# Machine-learning estimates for possibly hypothetical materials

With ML-DFT (r2SCAN), we obtain for Ni3RhSc4 (space group I4/mmm) a single-crystal elastic constant C12 of 87 GPa. With ML-DFT (r2SCAN), we obtain for Cu6Eu2Se5 (space group I4/mmm) a single-crystal elastic constant C12 of 34 GPa. Calculations on Ag7AsS6 (space group R3) with ML-DFT (r2SCAN) yield a single-crystal elastic constant C12 of 37 GPa. With ML-r²SCAN+U, we obtain for GaCuO2Br (space group I-4m2) a single-crystal elastic constant C12 of 65 GPa. Calculations on HfRu3N (space group Pm-3m) with ML-DFT (r2SCAN) yield a single-crystal elastic constant C12 of 177 GPa. With ML-DFT (r2SCAN), we obtain for Al2Cu2Mg (space group I4/mmm) a single-crystal elastic constant C12 of 68 GPa. With ML-DFT (r2SCAN), we obtain for Ti3TaSe6 (space group R-3) a single-crystal elastic constant C12 of 30 GPa. Calculations on AgOsLa4 (space group Fm-3m) with ML-DFT (r2SCAN) yield a single-crystal elastic constant C12 of 36 GPa. Calculations on Hf3CSb (space group Cmmm) with ML-DFT (r2SCAN) yield a single-crystal elastic constant C12 of 104 GPa. Calculations on Fe4Nd4Si3 (space group C2/c) with ML-DFT (r2SCAN) yield a single-crystal elastic constant C12 of 53 GPa. With ML-DFT (r2SCAN), we obtain for In2Cr2MnTbS7 (space group Pmm2) a single-crystal elastic constant C12 of 33 GPa. With ML-DFT (r2SCAN), we obtain for Ag4Cu4B3O (space group P4mm) a single-crystal elastic constant C12 of 97 GPa. With ML-DFT (r2SCAN), we obtain for SrZrZn2Ga2 (space group P-3m1) a single-crystal elastic constant C12 of 40 GPa. With ML-DFT (r2SCAN), we obtain for Zn4Pd4Hf (space group I4/mmm) a single-crystal elastic constant C12 of 95 GPa. Calculations on PuSc2Ni21B8 (space group P1) with ML-DFT (r2SCAN) yield a single-crystal elastic constant C12 of 156 GPa. With ML-r²SCAN+rVV10, we obtain for BiKP2S7 (space group P21/c) a single-crystal elastic constant C12 of 12 GPa. With ML-DFT (r2SCAN), we obtain for ZnBaSb2O7 (space group Ama2) a single-crystal elastic constant C12 of 75 GPa. With ML-DFT (r2SCAN), we obtain for Mg8Ge4PtO16 (space group C2/m) a single-crystal elastic constant C12 of 90 GPa. With ML-DFT (r2SCAN), we obtain for CoPt2Zn (space group P4/mmm) a single-crystal elastic constant C12 of 110 GPa. Calculations on Y3TiO8Na3 (space group P21/m) with ML-r²SCAN+U yield a single-crystal elastic constant C12 of 64 GPa. Calculations on GaAgRh2 (space group Fm-3m) with ML-DFT (r2SCAN) yield a single-crystal elastic constant C12 of 168 GPa. With ML-DFT (r2SCAN), we obtain for ZnIr5W4 (space group P4/mmm) a single-crystal elastic constant C12 of 122 GPa. With ML-DFT (r2SCAN), we obtain for Y5LaSe6 (space group Cm) a single-crystal elastic constant C12 of 43 GPa. With ML-DFT (r2SCAN), we obtain for MnPb2Te3O12 (space group R-3m) a single-crystal elastic constant C12 of 69 GPa.